Estimates from a network trained on simulations (not first-principles results):

(CaO)0.629(Al2O3)0.258(ZrO2)0.113 glass by ML-r2SCAN with HSE06's shift (remark: a learned potential made the glass; this method failed a lab check) → optical constant n at 633 nm 1.772
Y3In2 (P4132) by ML-r2SCAN → absorptive part of the interband relative permittivity at 1 eV 38.8